aluminum containing dissolved iridium at 900 kelvin | ML-r2SCAN | GB segregation free energy: -0.62 eV